Learned estimates of DFT results for known or invented materials (not first-principles results).

When MgPaSbO6 (P-31c) is calculated with ML-r2SCAN meta-GGA, the static permittivity is 16.